Machine-learning estimates, not calculations

ML-predicted HSE06 gives substitutional indium on the silicon sublattice paired with interstitial nickel in 4H-SiC [P63mc] (remark: shallow levels aren't counted) a 0/-1 level relative to the VBM of 1.67 eV.
ML-predicted r2SCAN gives indium migration by the vacancy mechanism in HfO2 [P21/c] (monoclinic, on Hf's site, paired with a vacancy of Hf, charge -5) a diffusion barrier of 2.35 eV.